Surrogate-model predictions

Within ML-HSE06, the nearest-neighbour configuration of the Be interstitial and the V_Y defect in C-type Y2O3 is found to have a binding energy of the +3 complex of 0.75 eV.
Substitutional Zn on the Sr site as a nearest neighbour of one F atom in place of a host O atom in tetragonal SrTiO3 was studied in ML-estimated HSE06, where its binding energy for all-neutral constituents equals 0.09 eV.
Interstitial Li next to interstitial vanadium (V, which isn't a vacancy) in C [Fd-3m] was studied in ML-predicted DFT-HSE06, where its binding energy of the complex (positive = bound) for Liᵢ× + vanadiumᵢ× → (Liᵢ-vanadiumᵢ)× equals 3.41 eV.
Within surrogate HSE06, the first-neighbour pair formed by one Nb atom in place of a host Zr atom and a single C atom replacing Zr in baddeleyite (ZrO2) is found to have a binding energy (attraction positive) for C_Zr(-4) + Nb_Zr(-1) → C_Zr–Nb_Zr(-5) of -0.02 eV.
Within estimated HSE06, the first-neighbour pair formed by interstitial Co and a single Lu atom replacing Hf in monoclinic HfO2 is found to have a fixed-charge binding energy for Lu_Hf(-1) + Co_i(+3) → Lu_Hf–Co_i(+2) of 0.94 eV.
Within surrogate HSE06, one Zn atom in place of a host Al atom as a nearest neighbour of N substituting for Al in wurtzite AlN [P63mc] is found to have a binding energy (positive if they attract) (N_Al(+1) + Zn_Al(-1) → N_Al–Zn_Al(0)) of 0.88 eV.
The As_Si-Mg_Si pair in 4H-SiC [P63mc] was studied in ML-predicted HSE06 (remark: shallow levels aren't counted), where its +1/0 transition level relative to the CBM (downward) equals 2.83 eV.
Within ML-estimated r2SCAN, Zr migration by the vacancy mechanism in YOF [R-3m] (rhombohedral, on Y's site, paired with a vacancy of Y, charge -2) is found to have a kinetic barrier to long-range diffusion of 3.26 eV.
A single Lu atom replacing Si directly beside interstitial Li in α-quartz SiO2 was studied in ML-HSE06, where its binding energy (Fermi level at the conduction band's bottom) equals 0.12 eV.
Within ML-HSE06, substitutional Pt on the Si site and one Ge atom in place of a host Si atom on neighbouring sites in diamond cubic Si (remark: shallow levels aren't counted) is found to have a transition level below conduction band (+1/0) of 0.8 eV.
A Ba_In substitution next to a F interstitial in cubic InP [F-43m] was studied in estimated HSE06, where its pair binding energy at total charge +1 equals 0.67 eV.
Within surrogate r2SCAN, Sr_Ge + V_Ge complex [-6] in GeO2 (rutile) is found to have an activation energy for migration of 2.68 eV.
Within ML-predicted HSE06, a B atom occupying a Si site next to a Fe atom occupying a Zr site in zircon, ZrSiO4 (remark: shallow levels aren't counted) is found to have a transition level above valence band (-2/-3) of 4.77 eV.
The 0 state of He in interstitial configuration in β-Ga2O3 was studied in ML-estimated r2SCAN, where its migration barrier equals 0.38 eV.
Within estimated HSE06, the Sn_Ga substitutional defect as a nearest neighbour of the Hf-on-Ga substitution in zinc-blende GaAs is found to have a binding energy of the pair in charge state +2 of -0.28 eV.
Within ML-estimated HSE06, W(i) with charge +2 in zinc-blende ZnTe is found to have a migration enthalpy of 1.3 eV.
C at a site normally held by O and a single Sn atom replacing Al on neighbouring sites in α-Al2O3 [R-3c] was studied in ML-predicted HSE06 (remark: shallow levels aren't counted), where its transition level below conduction band (-1/-3) equals 0.97 eV.
Sr substituting for Ga next to a missing Ga atom in wurtzite GaN was studied in ML-estimated HSE06 (remark: shallow levels aren't counted), where its transition level above valence band (+2/+1) equals 0.35 eV.
An extra, interstitial F atom beside F substituting for Ge in germanium was studied in ML-estimated HSE06, where its binding energy of the complex formed via F_Ge(+3) + F_i(-1) → F_Ge–F_i(+2) equals 2.52 eV.
Interstitial Cd, q = +2 in rhombohedral LaAlO3 was studied in ML-predicted r2SCAN, where its activation energy for migration equals 1.13 eV.
An extra, interstitial nickel atom beside a Ni_i interstitial in zinc-blende GaP was studied in ML-predicted HSE06, where its fixed-charge binding energy (q = 0) equals 0.3 eV.
Fe atom at an interstitial site carrying total charge 0 in WSe2 [P63/mmc] (bulk 2H) was studied in surrogate HSE06, where its migration barrier equals 1.07 eV.
Within ML-predicted HSE06, the nearest-neighbour configuration of Al at a site normally held by Zn and the Mg-on-Ga substitution in crystalline InGaZnO4, with Ga and Zn ordered in rows is found to have an association energy for Al_Zn(+1) + Mg_Ga(-1) → Al_Zn–Mg_Ga(0) of 0.41 eV.
A nearest-neighbor pair of a C interstitial and Ca on the Mg site in rock-salt MgO was studied in surrogate HSE06, where its charge-conserving binding energy for Ca_Mg(0) + C_i(-2) → Ca_Mg–C_i(-2) equals 0.41 eV.
C(i)(+2) in ZnSe (zinc-blende) was studied in ML-estimated r2SCAN, where its migration barrier equals 0.83 eV.
Mobile interstitial Ru [+2] in BN (hexagonal) was studied in ML-r2SCAN, where its migration barrier equals 0.7 eV.
The Sn_Ga-K_i complex in CuAu-I ordered InGaAs2 (an ordered alloy) was studied in estimated HSE06, where its binding energy (Fermi level at mid-gap) equals -0.27 eV.
Within estimated HSE06, Hf on Ti's site next to interstitial Mn in anatase TiO2 is found to have a charge-neutral pair binding energy of -0.01 eV.